# Learned estimates of DFT results for known or invented materials

monoclinic ZrS3(001) on top of fluorite CaF2(110); ML-r2SCAN+rVV10 with HSE06 band edges; VBO (film relative to the substrate): 2.1 eV
tetragonal ZnSnP2(110) on top of rhombohedral KPrO2(10-14); ML-r2SCAN+rVV10 with HSE06 band edges (remark: 4f levels left out); VBO (film relative to the substrate): 1.3 eV
SnSe(100) [Pnma] on top of trigonal Hf2N2S(01-11); ML-r2SCAN+rVV10 with HSE06 band edges; VBO (film relative to the substrate): 0.7 eV
cubic PbS(100) on top of trigonal MgI2(0001); ML-r2SCAN+rVV10 with HSE06 band edges; VBO (film relative to the substrate): 2.5 eV
R-3 SbI3(0001) on R-3 ScCl3(0001); ML-r2SCAN+rVV10 with HSE06 band edges; VBO (film relative to the substrate): 2.7 eV
cubic GeTe(111) on top of trigonal BaZnO2(10-10); ML-r2SCAN+rVV10 with HSE06 band edges; VBO (film relative to the substrate): 2.8 eV
Ima2 Ca2Al2O5(010) on Pnma NdRhO3(100); ML-r2SCAN+rVV10 with HSE06 band edges (remark: 4f levels left out); VBO (film relative to the substrate): -1.0 eV
hexagonal CuScO2(11-20) on top of zircon-type YVO4(100); ML-r2SCAN+rVV10 with HSE06 band edges; VBO (film relative to the substrate): 2.7 eV